crystal & symmetry & system & functional & remark & acceptor ionization energy (-/0) [eV] \\
\hline
monoclinic Zn$_2$Si$_2$AsP$_3$ & #5 & Si-site Al (Al$_\text{Si}$) & ML-DD-RSH-CAM & further charges may be stable & 0.01 \\